Estimates, from a fitted model

For each compound: ML-estimated E_g [eV]; ML-estimated high-frequency dielectric constant; ML-estimated modulus of compression [GPa]; ML-estimated linear coefficient of thermal expansion [10⁻⁶/K]
Cs2RbEuBr6 | 2.6, 2.8, 13, 29
Sn0.94In0.06Se | 0.78, 18, 35, 17
Ag7GeTe5I | 0.66, 10, 39, 19
P212121 CsTbGeS4 | 3.2, 4.7, 24, 18
TlEuVS4 | 0.9, 8, 33, 16
Gd2Se4Zn | 2.0, 6.8, 58, 10
Al0.41Ga0.59P | 2.4, 8, 90, 4.5
YPSe | 1.1, 12, 80, 12
LiB(GeSe3)2 | 2.4, 6.2, 28, 13
EuSb4O7 | 1.9, 4.5, 40, 13
Gd0.96Fe0.04ScO3 | 4.5, 4.3, 180, 9
I4/m LiAlSi3O8 | 8.3, 2.3, 80, 6.4
ErV2YO8 | 3.6, 4.0, 130, 4.8
Rb2.7Tl6.3Bi13S24 | 0.9, 12, 32, 20
MnSiC2 | 1.3, 11, 170, 5.9
KSe | 1.7, 3.4, 18, 32
Be4B15As3C11 | 2.6, 6.9, 170, 5.2
RbYO2 | 5.6, 3.4, 90, 13
NaEuPSe4 (Ama2, no. 40) | 2.0, 5.5, 26, 20
Sm4GaPS9 | 2.4, 6.5, 65, 12
ReH6PbS3O4 | 2.1, 4.2, 23, 20
Ho0.4Pr0.6VO4 | 3.4, 4.0, 120, 4.6
Sc2Se2.85S0.15 | 1.4, 8, 59, 12
RbGeP | 1.2, 7.6, 35, 19